Ru(0001) deposited on Mo2C(110) | ML-r²SCAN+rVV10 (remark: this method failed a lab check) | work of adhesion (at most twice the metal's surface energy): 4.6 J/m²
Y3Ag2Ga4Al2 [P-3m1] | ML-r²SCAN | least unscreened plasma energy over polarisations: 2.8 eV
ScAs2 [P21/c], (10-2) surface | ML-r²SCAN+rVV10 | tensile surface stress averaged over directions: 1.1 N/m
CuZn2InS4 [I-42m] | ML-r²SCAN+rVV10 | gap slope with pressure: 54 meV/GPa